cubic V4CoTe3 (P-43m) / ML-r²SCAN / interband ε2 (5 eV) 8.8
Sc2InRu3 (Cm) / ML-r²SCAN / interband ε2 (5 eV) 10.4
Ba2In4CuNi9Pt4 (Cm) / ML-r²SCAN / interband ε2 (5 eV) 5.86
tetragonal SrCu2TiAl (P4/nmm) / ML-r²SCAN / interband ε2 (5 eV) 5.62